A fitted model's guesses for materials that may not exist (not simulated directly):

formula	symmetry	case	method	ionization potential [eV]
triclinic C₉H₁₁AlO₂S	P1̄	(001) facet	ML-r2SCAN+rVV10	5.1
rhombohedral Li₃CdAsTe	R3̄m	(011̄5) facet	ML-r2SCAN+rVV10	4.1
rhombohedral RbAs₃Mo₂O₁₄	R3̄m	(0001) facet	ML-DFT (r2SCAN)	6.5
monoclinic YCuTe₂	P2/m	(100) facet	ML-r2SCAN+rVV10	5.1
monoclinic Sr₂PaN₃	C2/c	(131) facet	ML-DFT (r2SCAN)	2.7
rhombohedral AlAs₃O₆F₆	R3̄c	(112̄0) facet	ML-r2SCAN+rVV10	9.4
monoclinic Hf₂SiN₄	C2/m	(201̄) facet	ML-DFT (r2SCAN)	5.7
orthorhombic RbCu₂TaS₄	Cmcm	(111) facet	ML-DFT (r2SCAN)	4.5